# A fitted model's guesses for possibly hypothetical materials (not first-principles results)

ML-r2SCAN+rVV10 shifted to the HSE06 gap run on SrCu2SnSe4 (copper strontium tin selenide) (space group I222, No. 23) finished: predicted excess of the optical onset over the energy gap = 0.90 eV
ML-r2SCAN+rVV10 shifted to the HSE06 gap run on Ca12H16Br2CuN2O3 (space group P-1) finished: predicted excess of the optical onset over the energy gap = 0.27 eV
ML-r2SCAN+rVV10 shifted to the HSE06 gap run on terbium platinum iodide (Tb6PtI10) (space group P-1, No. 2) (remark: 4f levels left out) finished: predicted excess of the optical onset over the energy gap = 0.14 eV
ML-r2SCAN shifted to the HSE06 gap run on Cs2Pt (cesium platinide) (space group Pn-3m, No. 224) finished: predicted excess of the optical onset over the energy gap = 0.19 eV
ML-r2SCAN shifted to the HSE06 gap run on BiSbTe (space group P213, No. 198) finished: predicted excess of the optical onset over the energy gap = 0.15 eV
ML-r2SCAN shifted to the HSE06 gap+SOC run on rubidium thallium yttrium telluride (RbTlY2Te4) (space group P-6m2, No. 187) finished: predicted excess of the optical onset over the energy gap = 1.03 eV
ML-r2SCAN shifted to the HSE06 gap run on Ba3SeS2 (space group Cc) finished: predicted excess of the optical onset over the energy gap = 0.14 eV
ML-r2SCAN+rVV10 shifted to the HSE06 gap run on trigonal hafnium molybdate (space group P-31c, No. 163) finished: predicted excess of the optical onset over the energy gap = 0.12 eV
ML-r2SCAN+U shifted to the HSE06 gap run on radium niobium vanadium oxide (Ra3Nb2VO9) (space group P-4, No. 81) finished: predicted excess of the optical onset over the energy gap = 0.36 eV
ML-r2SCAN shifted to the HSE06 gap+SOC run on C6H16Hg2Ti6P2Pb (space group C2/c, No. 15) finished: predicted excess of the optical onset over the energy gap = 0.13 eV
ML-r2SCAN shifted to the HSE06 gap run on Bi3NiGaS7 (space group P63) finished: predicted excess of the optical onset over the energy gap = 0.15 eV
ML-r2SCAN shifted to the HSE06 gap run on Ba2TiOH6 (space group Cc, No. 9) finished: predicted excess of the optical onset over the energy gap = 0.18 eV
ML-r2SCAN shifted to the HSE06 gap run on rubidium beryllium iron fluoride (RbBeFeF4) (space group P21/m, No. 11) finished: predicted excess of the optical onset over the energy gap = 0.41 eV
ML-r2SCAN shifted to the HSE06 gap run on Li2TeS3 (space group P21/c) finished: predicted excess of the optical onset over the energy gap = 0.26 eV
ML-r2SCAN+rVV10 shifted to the HSE06 gap run on ordered SiTe1.5S0.5 (space group Cm, No. 8) finished: predicted excess of the optical onset over the energy gap = 0.75 eV
ML-r2SCAN+U shifted to the HSE06 gap run on BaNiB2O5 (space group P1, No. 1) finished: predicted excess of the optical onset over the energy gap = 0.15 eV
ML-r2SCAN+U shifted to the HSE06 gap run on SrLaTcRuO6 (space group Ima2) finished: predicted excess of the optical onset over the energy gap = 0.14 eV
ML-r2SCAN+rVV10 shifted to the HSE06 gap run on cesium hafnium selenide (Cs2HfSe3) (space group Cmcm, No. 63) finished: predicted excess of the optical onset over the energy gap = 0.03 eV
ML-r2SCAN+rVV10 shifted to the HSE06 gap run on Ag2Sb4Te2CS8 (space group P21, No. 4) finished: predicted excess of the optical onset over the energy gap = 0.18 eV
ML-r2SCAN shifted to the HSE06 gap run on scandium tantalum oxide (ScTa3O9) (space group Pnma, No. 62) finished: predicted excess of the optical onset over the energy gap = 0.41 eV
ML-r2SCAN+rVV10 shifted to the HSE06 gap run on C7H5Cl2TaO (space group R-3, No. 148) finished: predicted excess of the optical onset over the energy gap = 0.05 eV
ML-r2SCAN shifted to the HSE06 gap+SOC run on KHgSnBr5 (space group Fdd2) finished: predicted excess of the optical onset over the energy gap = 0.11 eV
ML-r2SCAN shifted to the HSE06 gap run on Cs3Rh(IO3)6 (space group P-1, No. 2) finished: predicted excess of the optical onset over the energy gap = 0.15 eV
ML-r2SCAN shifted to the HSE06 gap+SOC run on Na2Pb(InO3)2 (space group R-3, No. 148) finished: predicted excess of the optical onset over the energy gap = 0.43 eV
ML-r2SCAN shifted to the HSE06 gap run on YHfZn2Os2O10 (space group C2/c, No. 15) finished: predicted excess of the optical onset over the energy gap = 0.08 eV
ML-r2SCAN+U shifted to the HSE06 gap run on niobium molybdenum oxide (Nb2MoO6) (space group P-31m, No. 162) finished: predicted excess of the optical onset over the energy gap = 0.25 eV
ML-r2SCAN shifted to the HSE06 gap run on LiLa(CN2)2 (space group P21/m) finished: predicted excess of the optical onset over the energy gap = 0.26 eV
ML-r2SCAN+U shifted to the HSE06 gap run on calcium chromium fluoride (CaCrF4) (space group P21/m, No. 11) finished: predicted excess of the optical onset over the energy gap = 0.28 eV
ML-r2SCAN shifted to the HSE06 gap run on Tl2Cd(TeO3)2 (space group Pm) finished: predicted excess of the optical onset over the energy gap = 0.22 eV
ML-r2SCAN+rVV10 shifted to the HSE06 gap run on C14H10Cl2Cu2As4 (space group P21/c, No. 14) finished: predicted excess of the optical onset over the energy gap = 0.09 eV
ML-r2SCAN shifted to the HSE06 gap run on RbLiBeH4 (space group P21/m) finished: predicted excess of the optical onset over the energy gap = 0.24 eV
ML-r2SCAN+rVV10 shifted to the HSE06 gap run on Zn12H16Br2CuN2O3 (space group P-1, No. 2) finished: predicted excess of the optical onset over the energy gap = 0.43 eV